Approximate values from a learned model for real and hypothetical materials (not first-principles results):

Q: What does ML-r²SCAN+rVV10 with HSE06 band edges give for Fd3̄m NdMg₂(110) on a P4mm PbTiO₃(100) substrate (remark: this method failed a lab check; 4f levels left out)?
A: The n-type barrier height is 0.2 eV.

Q: What does ML-r²SCAN+rVV10 with HSE06 band edges give for Pnma HfSi(210) on a P3₁21 BaZnO₂(101̄0) substrate (remark: this method failed a lab check)?
A: The n-type barrier height is 1.0 eV.

Q: What does ML-r²SCAN+rVV10 with HSE06 band edges give for Pm3̄m YZn(110) on a P4mm PbTiO₃(100) substrate, lattice match 2 (remark: this method failed a lab check)?
A: The n-type barrier height is 0.2 eV.

Task: estimate the ML-r²SCAN+rVV10 with HSE06 band edges result for Im3̄m V(110) on a Cm ScAl₃N₄(010) [wurtzite (11-20)] substrate (remark: this method failed a lab check).
Answer: n-type barrier height 1.8 eV